These calculated values have been blurred a little, so none is exact.

Next is the C-for-Si substitution in layer 1 of a-Ti<sub>0.50</sub>Si<sub>0.50</sub>/Si interface sample 7 (site 3, NN: 4 Ti + 2 Si), where approximate r2SCAN (VASP, relaxed) puts the shift of the electron barrier at -0.05 eV.
Here the shift of the electron barrier for B in a void of the film (site 3, with 3 Ti, 3 Ge and 1 Si as neighbours) at a contact of amorphous Ti0.50(Si,Ge)0.50 on Si0.5Ge0.5, sample 3 is given by approximate r2SCAN (Ansatz, unrelaxed) as -0.06 eV.
For the As-on-Si defect in atomic layer 5 (site 1, next to 4 Si atoms) of the Si/amorphous Ti<sub>0.50</sub>Si<sub>0.50</sub> junction, sample 23, we find the approximate r2SCAN (VASP, relaxed) shift of the electron barrier to be about -0.90 eV.
Our approximate r2SCAN (VASP, relaxed) estimate of the shift of the electron barrier for Se for Ge in plane 1 (site 3, with 4 Ti, 2 Ge and 1 Si as neighbours) at a contact of amorphous Ti0.50(Si,Ge)0.50 on Si0.5Ge0.5, sample 4 is 0.09 eV.
In the approximate r2SCAN (Ansatz, unrelaxed, k points: 4) description of substitutional As on Si site 8 (6 Ti and 2 Si neighbors) in the film of the amorphous Ti<sub>0.62</sub>Si<sub>0.38</sub>/Si contact (sample 1), the shift of the electron barrier is -0.02 eV.
Approximate HSE06 (Ansatz, unrelaxed) puts the shift of the electron barrier for wide sample 3 of the a-Ti<sub>0.50</sub>(Si,Ge)0.50/Si<sub>0.5</sub>Ge<sub>0.5</sub> contact stack with one Si atom of the amorphous film (site 11, adjacent to 7 Ti and 3 Si) replaced by Al at about 0.03 eV.
Using approximate r2SCAN (Ansatz, unrelaxed, spin orbit: False), we find that the shift of the electron barrier for In for Ge in plane 2 (site 4, with 2 Ge and 2 Si as neighbours) at a contact of amorphous Ti0.33(Si,Ge)0.67 on Si0.5Ge0.5, sample 3 is 0.37 eV.
Density functional theory with approximate r2SCAN (VASP, relaxed, spin orbit: False) puts the shift of the electron barrier for the Sn-for-Si substitution in layer 2 of a-Zr<sub>0.50</sub>Si<sub>0.50</sub>/Si interface sample 2 (site 3, NN: 2 Zr + 4 Si) at -0.02 eV.
Turning to substitutional Se on Si site 13 (6 Ti and 1 Si neighbors) in the film of the amorphous Ti<sub>0.50</sub>Si<sub>0.50</sub>/Si contact (sample 8), the approximate r2SCAN (VASP, unrelaxed, k points: 2) shift of the electron barrier amounts to -0.19 eV.
Density functional theory with approximate HSE06 (VASP, unrelaxed) puts the shift of the electron barrier for the Sb-on-Si defect in atomic layer 5 (site 4, next to 4 Si atoms) of the Si/amorphous Ti<sub>0.50</sub>Si<sub>0.50</sub> junction, sample 14 at about -0.90 eV.
